Estimates, from a fitted model

For each compound: ML-estimated volume per atom [Å³/atom]; ML-estimated melting temperature T_m [K]; ML-estimated θ_D [kelvin]
CsFeSe2: 31.6, 1123, 159
SrCd3: 26.1, 930, 203
Eu2Mn(BiO4)2(TeO3)2: 13.32, 1456, 343
GdIn0.94Ag0.06Au: 22.9, 1455, 203
CrCoAs (P-62m, hexagonal): 12.88, 1394, 359
Cs1.2Na0.8PrZrV3O12: 16.73, 1598, 341
Ba3ErMn2S9: 24.0, 1431, 251
Pt0.1Ti0.9O2: 10.83, 1850, 619
SrH6O4: 9.06, 697, 386
BBiO4Sr (Pnma): 14.01, 1398, 315
LiH4AuI4O2: 22.1, 507, 134
Cr0.97Co0.03Sb: 19.63, 1334, 318
Sm6IrO11: 13.95, 2182, 378
Pr3BiBr3: 32.8, 1350, 176
Tb2TiS5: 19.41, 1736, 341
Eu3Bi5O12: 16.22, 1488, 268
In4Te0.8Se2.2: 28.5, 895, 186
RbNd2Ho6Nb3O20: 13.76, 2226, 422
SbC4ClO10: 15.33, 592, 260
Na2BeS2: 18.90, 1246, 385
K2SnPbS4: 27.4, 1048, 185
BaCl2O4: 17.67, 597, 206
LiTiSi2O6: 10.56, 1666, 662
Mg2Ni12As7: 13.32, 1299, 327
SeNbCl5C2O6: 20.1, 474, 196
Cs2CaVO4: 19.55, 1521, 263
Ag3Si3SnO9F: 13.19, 1242, 356
NaSrBe2B2O6F: 10.49, 1457, 543
KY2TiO6: 13.71, 2051, 479
BCuHgS3: 17.96, 1089, 252
H8C5ClO2F: 9.64, 320, 296
K3HTaO2F7: 15.35, 742, 242